Values estimated by a neural network for possibly hypothetical materials (not calculations):

[ML-r²SCAN+rVV10] RbCsMg2Sb2 (P4mm): ab-plane hole mass = 0.41 m_0
[ML-r2SCAN] ordered Li0.5Na0.5O (No. 131): ab-plane hole mass = 2.76 m_0
[ML-r²SCAN+rVV10] ordered Sn0.5Si0.5S2 (No. 112): ab-plane hole mass = 1.56 m_0
[ML-r2SCAN] thallium lead osmium oxide Tl2PbOsO6 (No. 148): ab-plane hole mass = 0.53 m_0
[ML-r2SCAN] Ag2ScAlO4 (P-3m1): ab-plane hole mass = 1.48 m_0
[ML-r²SCAN+rVV10] cesium cadmium antimonide Cs4CdSb2 (No. 166): ab-plane hole mass = 1.46 m_0
[ML-r²SCAN+rVV10] rubidium zinc copper bromide Rb2ZnCuBr6 (No. 139): ab-plane hole mass = 0.89 m_0
[ML-r2SCAN] strontium cerium plutonium nitride Sr4Ce3PuN8 (No. 166): ab-plane hole mass = 1.45 m_0